# A fitted model's guesses (not calculations)

ML-r2SCAN with HSE06 band edges gives Ni(Al) in monoclinic Al14 Mg3 O24 [Cm] (remark: further charges may be stable) an acceptor ionization energy (1−/0) of 2.36 eV.
ML-HSE gives K(Ba) in orthorhombic Ba2 Ge1 [Pnma] (remark: further charges may be stable) an acceptor ionization energy (1−/0) of 0.00 eV.
ML-r2SCAN with HSE06 band edges gives Vac(Hg) in livingstonite HgSb4S8 (remark: further charges may be stable) an acceptor ionization energy (1−/0) of 0.38 eV.
ML-HSE gives Mg(Y) in rhombohedral yttrium carbodiimide [R-3c] (remark: further charges may be stable) an acceptor ionization energy (1−/0) of 0.71 eV.
ML-r2SCAN with HSE06 band edges gives N(Se) in monoclinic Cu2 Ga1 S2 Se2 Si1 [C2] (remark: further charges may be stable) an acceptor ionization energy (1−/0) of 0.32 eV.
ML-HSE gives Mg(Al) in Rh2O3(II)-type alumina (remark: further charges may be stable) an acceptor ionization energy (1−/0) of 0.95 eV.
ML-HSE predicts that Ge-site vanadium in trigonal Ge1 S4 Si1 [P3121] (remark: further charges may be stable) has an acceptor ionization energy (1−/0) of 1.85 eV.
ML-DD-RSH-CAM predicts that N(O) in orthorhombic B1 O2 Se1 Y1 [Cmc21] (remark: further charges may be stable) has an acceptor ionization energy (1−/0) of 0.76 eV.
ML-r2SCAN with HSE06 band edges gives C on Sb's site in Al8SbAs7 [F-43m] (remark: further charges may be stable) an acceptor ionization energy (1−/0) of 0.08 eV.
ML-r2SCAN+rVV10 with HSE06 band edges gives C(Sb) in orthorhombic Ba5 Sb4 [Cmce] (remark: further charges may be stable) an acceptor ionization energy (1−/0) of 0.43 eV.
ML-DD-RSH-CAM gives S(Er) in orthorhombic Er1 P1 S4 [P21212] (remark: further charges may be stable; 4f levels left out) an acceptor ionization energy (1−/0) of 1.47 eV.
ML-r2SCAN with HSE06 band edges predicts that H(i) in tetragonal potassium periodate [I41/a] (remark: further charges may be stable) has an acceptor ionization energy (1−/0) of 2.91 eV.